Calculated results with some random noise added

{"formula": "SiC", "case": "0 state of interstitially diffusing S, 3C", "xc": "approximate r2SCAN", "remark": "r2SCAN's barrier changed by +0.32 eV from the smaller supercell to the larger, so it may not be converged in the cell's size", "diffusion barrier (in all three dimensions) [eV]": 1.11}